Surrogate-model predictions

{"formula": "ilmenite-type calcium stannate (101̄4)/PZT 50/50 (110) [perovskite (100)] stack", "xc": "ML-predicted r2SCAN+rVV10", "work of separation W_sep [J/m²]": 1.59}
{"formula": "terbium(0001)/KYS₂(101̄4) stack", "xc": "ML-predicted r2SCAN+rVV10", "remark": "this method failed a lab check: work of separation", "work of separation W_sep [J/m²]": 0.96}
{"formula": "zinc monoantimonide (001)/magnesium iodide (011̄1) stack", "xc": "ML-predicted r2SCAN+rVV10", "work of separation W_sep [J/m²]": 0.2}
{"formula": "Fm-3m BaF2(111) on P-62m CaAgAs(0001)", "xc": "ML-predicted r2SCAN+rVV10", "work of separation W_sep [J/m²]": 0.57}
{"formula": "Cmcm V2B3(010) on R-3m Bi2Te2Se(0001)", "xc": "ML-predicted r2SCAN+rVV10", "remark": "this method failed a lab check: work of separation", "work of separation W_sep [J/m²]": 1.83}
{"formula": "Zr₅Si₃(0001)/gallium arsenide (111)A stack", "xc": "ML-predicted r2SCAN+rVV10", "remark": "this method failed a lab check: work of separation", "work of separation W_sep [J/m²]": 2.83}
{"formula": "R-3c LaCuO3(01-12) on Fm-3m Au(100)", "xc": "ML-predicted r2SCAN+rVV10", "work of separation W_sep [J/m²]": 1.61}
{"formula": "R-3c LaCuO3(11-20) on Fd-3m LuIr2(110)", "xc": "ML-predicted r2SCAN+rVV10", "work of separation W_sep [J/m²]": 4.82}
{"formula": "indium(101)/ditantalum silicide (211) stack", "xc": "ML-predicted r2SCAN+rVV10", "work of separation W_sep [J/m²]": 2.43}
{"formula": "hexagonal zinc sulfide (0001)A [4H polytype]/lead telluride (111) stack", "xc": "ML-predicted r2SCAN+rVV10", "work of separation W_sep [J/m²]": 0.37}
{"formula": "I4/mmm CaO2(001) on P42/mnm MgH2(101)", "xc": "ML-predicted r2SCAN+rVV10", "work of separation W_sep [J/m²]": 0.44}
{"formula": "TaMoN(001)/A15 tungsten(100) stack", "xc": "ML-predicted r2SCAN+rVV10", "work of separation W_sep [J/m²]": 3.59}